# Predictions of a model fitted to DFT for possibly hypothetical materials (not first-principles results)

ML-DFT-r2SCAN gives the (001) surface plane of K6US4O18 [P-1] a surface formation energy of 0.23 J/m2.

ML-DFT-r2SCAN predicts that the (010) surface of La5Ti2O12 [P-1] has a surface formation energy of 0.79 J/m2.

ML-DFT-r2SCAN gives the (11-2) surface plane of SrCa7Ta4O18 [C2/m] a surface formation energy of 1.02 J/m2.

ML-DFT-r2SCAN predicts that the (100) surface of Er4Hf6Co5 [P42/nnm] has a surface formation energy of 1.61 J/m2.

ML-DFT-r2SCAN gives the (311) surface plane of SrAu7 [Fm-3m] a surface formation energy of 0.67 J/m2.

ML-DFT-r2SCAN gives the (012) surface of CsSCN [Pbcm] a surface formation energy of 0.12 J/m2.

ML-r²SCAN+rVV10 gives the (01-1) surface plane of Rb2U2SnTe6 [P-1] a surface formation energy of 0.29 J/m2.

ML-r²SCAN+rVV10 predicts that the (103) surface plane of La2Pd5GaO2 [I4/mmm] has a surface formation energy of 1.36 J/m2.